Output of a DFT surrogate for real and hypothetical materials:

We ran ML-r2SCAN+rVV10 on Ta2RhSe6 [C2/m] and found that its E_f is -0.78 eV/atom.
We ran ML-r²SCAN on Sb4AsSe7 [P-3m1] and found that its E_f is -0.18 eV/atom.
We ran ML-r²SCAN on Ca2ZnGa [P4/mmm] and found that its E_f is -0.37 eV/atom.
When Na2MgNiF6 [Fm-3m] is calculated with ML-r2SCAN+U, the E_f is -3.06 eV/atom.
When Pb2SiGeO6 [R3] is calculated with ML-HSE06, the E_f is -1.75 eV/atom.
When TiTa2S6 [C2/m] is calculated with ML-r2SCAN+rVV10, the E_f is -1.30 eV/atom.
When HfCu4Ga [F-43m] is calculated with ML-r²SCAN, the E_f is -0.14 eV/atom.
We ran ML-r2SCAN+rVV10 on K4Rb2InP3 [P-42m] and found that its E_f is -0.44 eV/atom.